Output of a DFT surrogate (not simulated directly)

ML-r²SCAN and HSE06 gives Zn$_{2}$CuO$_{2}$(GeO$_{3}$) in P3$_{2}$21 a highest LO frequency of the IR-active modes of 830 1/cm.

ML-r²SCAN and r²SCAN+rVV10 predicts that MnIn2SeS3 in P1 has a highest LO frequency of the IR-active modes of 341 1/cm.

ML-r²SCAN+rVV10 and r²SCAN predicts that Ba4Sb2O in I4/mmm has a highest LO frequency of the IR-active modes of 289 1/cm.

ML-r2SCAN meta-GGA gives SrCu2S2 in P-3m1 a highest LO frequency of the IR-active modes of 299 1/cm.

ML-r²SCAN+U and HSE06 gives MnSc$_{2}$TiO$_{6}$ in R3 a highest LO frequency of the IR-active modes of 731 1/cm.

ML-r²SCAN+rVV10 and r²SCAN gives Ba4S3Se in Cmmm a highest LO frequency of the IR-active modes of 246 1/cm.

ML-r²SCAN and HSE06 predicts that LiSr$_{3}$MoO$_{6}$ in C2/c has a highest LO frequency of the IR-active modes of 712 1/cm.

ML-r2SCAN meta-GGA predicts that Li$_{2}$Sb$_{4}$O$_{11}$ in R-3c has a highest LO frequency of the IR-active modes of 855 1/cm.

ML-r²SCAN and r²SCAN+rVV10 gives CsAg$_{2}$NbSe$_{4}$ in Ama2 a highest LO frequency of the IR-active modes of 318 1/cm.

ML-r²SCAN and r²SCAN+rVV10 predicts that Ca3AcGaS6 in P-1 has a highest LO frequency of the IR-active modes of 384 1/cm.

ML-r2SCAN meta-GGA gives Cd$_{2}$(SeO$_{4}$)(TeO$_{3}$) in P4$_{2}$/mbc a highest LO frequency of the IR-active modes of 919 1/cm.

ML-r2SCAN meta-GGA gives AlWN$_{3}$ in Ama2 a highest LO frequency of the IR-active modes of 1099 1/cm.